Estimated by a model fitted to DFT

When N on O's site next to interstitial Cr in HfO2 in Pca21 is calculated with ML-predicted HSE, the binding energy of the complex (N_{O}⁺³ + Crᵢ⁺³ → (N_{O}-Crᵢ)⁺⁶, isolated defects minus complex) is -0.9 eV.

When a C-on-Si antisite paired with a Sn atom occupying a C lattice site (CSi–SnC) in 4H-SiC in P6₃mc is calculated with ML-predicted HSE, the binding energy of the complex (C_{Si}⁰ + Sn_{C}⁰ → (C_{Si}-Sn_{C})⁰, isolated defects minus complex) is 1.87 eV.